Machine-learning estimates, not calculations

At the ML-predicted r2SCAN level, interstitial N atoms [-3] in monoclinic HfO2 shows a kinetic barrier to long-range diffusion of 2.32 eV.
According to estimated HSE06, As on Al's site next to interstitial H in α-Al2O3 (space group R-3c) has a binding energy (positive if they attract) (Fermi level at the valence band's top) of -0.8 eV.
At the ML-estimated HSE06 level, Bi migration by the vacancy mechanism in SiC (space group P63mc) (4H, on C's site, paired with a vacancy of C, charge 0) shows an energy barrier for diffusion (excluding formation) of 4.85 eV.